Machine-learning estimates, not calculations

ZrO2 (space group P21/c), interstitially diffusing Re carrying total charge +1, monoclinic | estimated r2SCAN | long-range migration barrier: 3.15 eV
wurtzite ZnO (space group P63mc), P on O's site next to interstitial Li | ML-estimated HSE06 | energy released by the reaction P_O(+1) + Li_i(+1) → P_O–Li_i(+2): -0.11 eV
wurtzite GaN (space group P63mc), complex of C at an interstitial site and the Si_Ga substitutional defect at nearest-neighbour separation | ML-HSE06 | binding energy (positive if they attract) (Si_Ga(+1) + C_i(+1) → Si_Ga–C_i(+2)): -0.35 eV
ZrSiO4 (space group I41/amd), P_Si-Sc_Zr pair | surrogate HSE06 (remark: shallow levels aren't counted) | energy of the 0/-2 transition above the valence band top: 5.86 eV